| formula | space group | system | functional | remark | result |
|---|---|---|---|---|---|
| ML PtTe2 supported on Td-MoTe2 | - | - | ML-r2SCAN+rVV10 with HSE06 band edges | this method failed a lab check | barrier height Φ_Bn 0.85 eV |
| triclinic C20H24Br4O6 | P-1 | - | ML-r2SCAN+rVV10 | - | ΔH_f -0.24 eV/atom |
| orthorhombic AlTi2GeSi2 | Amm2 | Ti_Si–Si_Ti double antisite, charge: 0 | ML-DFT (r2SCAN) | - | antisite pair formation energy (nearby sites) 2.56 eV |
| bilayer Ni3SiSe6 | - | - | ML-r2SCAN+rVV10 | this method failed a lab check | separation energy per unit area 0.408 J m⁻² |
| Ni(001) on SrO(110) (rock salt structure) | - | - | ML-r2SCAN+rVV10 with HSE06 band edges | - | barrier height Φ_Bn 1.73 eV |
| orthorhombic Nb12Si3As | Pmmm | - | ML-DFT (r2SCAN) | - | estimated energy band gap 0.00 eV |
| crystalline MoNb on amorphous Al2O3 | - | - | ML-DFT (r2SCAN) | a learned potential made the glass | work per unit area to separate the interface without relaxation 2.50 J m⁻² |
| CdS/InAs on InP(001) | - | - | ML-HSE06 with spin–orbit coupling | this method failed a lab check | ΔE_v (CdS relative to InAs) -1.48 eV |
| Fe3Zr/a-Al2O3 | - | - | ML-DFT (r2SCAN) | a learned potential made the glass; this method failed a lab check | effective work function (EWF) 3.86 eV |
| P3121 AlPO4(10-10) on P21/m PbTi3O7(100) | - | - | ML-r2SCAN+rVV10 with HSE06 band edges | - | ΔE_v (AlPO4 relative to PbTi3O7) -4.79 eV |
| orthorhombic Cr3Ca5 | Immm | - | ML-DFT (r2SCAN) | - | ΔH_f 0.19 eV/atom |
| amorphous Ge38Ga30Te27S5 | - | - | ML-DFT (r2SCAN) | a learned potential made the glass | DC dielectric constant 19.3 |
| BeCu on InGaAs2(001) | - | - | ML-DFT (r2SCAN) | - | interfacial energy per unit area (γ_int) 1.23 J m⁻² |
| AlNSBr3 | P21/c | Se on N's site | ML-hybrid DFT (HSE06) | further charges may be stable | ε(+/0) − E_v 1.39 eV |
| monoclinic Bi15AcO24 | C2/c | - | ML-r2SCAN, without spin-orbit coupling, over all directions | - | electron band mass 0.76 mₑ |
| Mg2TeSe | Pmmn | - | ML-DFT (r2SCAN) | - | high-frequency dielectric constant ε_∞ (r2SCAN) 6.82 |